Estimates for ideal, clean interfaces

IrSi(011) (Pnma) on Re(0001) (P63/mmc); ML-estimated r²SCAN+rVV10; work of separation: 4.01 J/m²
Pt(110) (Fm-3m) on LiF(100) (Fm-3m); ML-estimated r²SCAN+rVV10 (remark: this method failed a lab check: work of separation); work of separation: 0.45 J/m²
ScAl3(100) (Pm-3m) on CaO(100) (Fm-3m); ML-estimated r²SCAN+rVV10 (remark: this method failed a lab check: work of separation); work of separation: 0.79 J/m²
Sn(100) (I41/amd) on Ca2ZnN2(110) (I4/mmm); ML-estimated r²SCAN+rVV10 (remark: this method failed a lab check: work of separation); work of separation: 1.1 J/m²
P63/mcm Zr5Si3(10-10) on I4/mmm Ba2SnO4(001); ML-estimated r²SCAN+rVV10 (remark: this method failed a lab check: work of separation); work of separation: 1.78 J/m²
PdSi(101) (Pnma) on Hf2Si(211) (I4/mcm); ML-estimated r²SCAN+rVV10; work of separation: 3.23 J/m²
Fm-3m Al(111) on P4/mmm NbIr(101); ML-estimated r²SCAN+rVV10; work of separation: 4.22 J/m²
Fd-3m La2Zr2O7(110) on Cc Cu2SnS3(010); ML-estimated r²SCAN+rVV10; work of separation: 0.97 J/m²
P63/mmc Tb(10-10) on Fm-3m NiSi2(110); ML-estimated r²SCAN+rVV10; work of separation: 3.48 J/m²
Ti(0001) (P63/mmc) on NdMg2(111) (Fd-3m); ML-estimated r²SCAN+rVV10; work of separation: 2.67 J/m²
Co(0001) in contact with CuAl2-structured Ta2Si(112); ML-estimated r²SCAN+rVV10 (remark: this method has passed no lab check, and failed one on pairs that react); work of separation: 4.44 J/m²
Sn(110) (I41/amd) on MgAg(111) (Pm-3m); ML-estimated r²SCAN+rVV10; work of separation: 1.71 J/m²
Cu3Sn(001) (Pmmn) on KInTe2(110) (I4/mcm); ML-estimated r²SCAN+rVV10 (remark: this method failed a lab check: work of separation); work of separation: 0.85 J/m²
Ir(110) (Fm-3m) on BiCuS2(001) (Pnma); ML-estimated r²SCAN+rVV10 (remark: this method failed a lab check: work of separation); work of separation: 2.47 J/m²
Pt(100) (Fm-3m) on BaMoO4(001) (I41/a); ML-estimated r²SCAN+rVV10 (remark: this method failed a lab check: work of separation); work of separation: 0.9 J/m²
R3m NiS(11-20) on Fd-3m TiW(110) [bcc (110)]; ML-estimated r²SCAN+rVV10; work of separation: 3.59 J/m²
Cu3Au(111) (Pm-3m) on PbI2(0001) (P63mc); ML-estimated r²SCAN+rVV10 (remark: this method failed a lab check: work of separation); work of separation: 0.43 J/m²
Cd(0001) on Zr-ended CaZrO3(010) (orthorhombic perovskite structure); ML-estimated r²SCAN+rVV10 (remark: this method failed a lab check: a work of adhesion's change between two substrates); work of separation: 0.68 J/m²
PtIn2(110) (Fm-3m) on FePt(100) (P4/mmm); ML-estimated r²SCAN+rVV10; work of separation: 3.22 J/m²
LaYO3(100) (Pnma) on TlInTe2(110) (I4/mcm); ML-estimated r²SCAN+rVV10; work of separation: 1 J/m²
NiS(10-11) (R3m) on V3Si(100) (Pm-3n); ML-estimated r²SCAN+rVV10; work of separation: 4.04 J/m²
Zr(0001) in contact with HfO2(110) (polar orthorhombic hafnia type); ML-estimated r²SCAN+rVV10 (remark: this method failed a lab check: a work of adhesion's change between two substrates); work of separation: 2.43 J/m²
YH2(111) (Fm-3m) on Fe3Al2Si4(001) (Cmcm); ML-estimated r²SCAN+rVV10; work of separation: 2.31 J/m²
Fm-3m TbTe(100) on P4/mmm TiAlN2(001) [rock salt (100)]; ML-estimated r²SCAN+rVV10; work of separation: 1.06 J/m²
Nb(110) in contact with X1 oxyorthosilicate-structured La2SiO5(100); ML-estimated r²SCAN+rVV10 (remark: this method failed a lab check: a work of adhesion's change between two substrates); work of separation: 1.48 J/m²
P6222 NbSi2(10-10) on P63/mmc Ta3AlC2(0001); ML-estimated r²SCAN+rVV10; work of separation: 4.22 J/m²
Fddd Ag2SeO4(011) on P42/mnm MnF2(100); ML-estimated r²SCAN+rVV10; work of separation: 0.62 J/m²
HfRu(110) (Pm-3m) on CdTe(111)A (F-43m); ML-estimated r²SCAN+rVV10 (remark: this method failed a lab check: work of separation); work of separation: 1.65 J/m²
Mo5Si3(101) (I4/mcm) on Hf3Si2(110) (P4/mbm); ML-estimated r²SCAN+rVV10; work of separation: 4.84 J/m²
Pb(001) in contact with X1 oxyorthosilicate-structured La2SiO5(−101); ML-estimated r²SCAN+rVV10 (remark: this method failed a lab check: a work of adhesion's change between two substrates); work of separation: 0.43 J/m²
Fm-3m TiN(100) on R-3m GaGeTe(0001); ML-estimated r²SCAN+rVV10 (remark: this method failed a lab check: work of separation); work of separation: 0.51 J/m²
HoMg(100) (Pm-3m) on Pt2Si(100) (I4/mmm); ML-estimated r²SCAN+rVV10; work of separation: 3.77 J/m²